Estimates for ideal, clean interfaces

surrogate r2SCAN+rVV10 run on tetragonal Cu2ZnGeTe4(100) deposited on hexagonal Li3N(11-20) finished: work of separation W_sep = 1.36 J m-2